A fitted model's guesses for real and hypothetical materials (not first-principles results).

We ran ML-r2SCAN+U on Sr2VO(PO4)2 [Cc] and found that its high-frequency dielectric constant is 3.36.
We ran ML-r²SCAN on ordered Ge0.9Si0.1(1 0 2) surface [I-4, No. 82] and found that its surface energy σ is 1.21 J/m2.